Estimates, from a fitted model

# ML-estimated thermal conductivity κ [W/(m K)]; ML-estimated average atomic volume [Å³ per atom]; ML-estimated formation enthalpy [eV/atom]; ML-estimated bulk modulus [GPa]; ML-estimated highest phonon frequency [cm-1]
Y2STe2 is 1.57, 29.4, -1.87, 48.6, 265
Cu3NbS2.18Se1.82 is 2.89, 21.2, -0.65, 42.5, 414
ZnC0.6Pd0.4O3 is 2.76, 10.53, -1.43, 121, 1382
KGdV2O6 is 2.48, 11.60, -2.89, 159, 776
Cd2Sn is 37.8, 25.5, -0.01, 45.9, 109
Sm4NiAu is 1.48, 26.3, -0.44, 55, 160
Nb6FeAs2 is 10.3, 16.56, -0.43, 195, 302
CoSbRh is 13.8, 15.09, -0.29, 170, 247
Li8RuO6 is 4.38, 8.54, -1.95, 91, 672
BaCa2Sb2 is 2.88, 38.0, -1.21, 30.4, 186
Se2O3F2 is 1.52, 15.09, -1.15, 21.0, 893
MgAs is 2.34, 21.7, -0.59, 54, 302
Zr3Pb5W2O17 is 1.09, 14.21, -2.36, 92, 873
NaEu6H9Cl4 is 2.37, 17.15, -1.34, 34.9, 945
GdCd2Bi2 is 4.93, 29.2, -0.41, 45.9, 129
Cd0.92Mn2.08P2 is 3.95, 18.49, -0.43, 64, 341
VNiTe2 (P21/c) is 2.57, 20.3, -0.39, 52, 277
Cs6InP3 (P21/m) is 0.51, 38.5, -0.52, 18.6, 294
CuAs2 is 12.7, 18.39, -0.07, 83, 268
Rb2Ag6Bi2Se7 is 0.243, 26.4, -0.44, 35.9, 188
RhBaBi2 (I4/mmm) is 8.5, 29.3, -0.64, 52, 173
Sr3ScAl3O9 is 2.04, 13.86, -3.50, 106, 876
Ba3MnSe4 (I-43m) is 1.32, 31.3, -1.96, 42.2, 199
CuCr1.87Sn0.13S4 is 2.10, 17.20, -0.78, 96, 390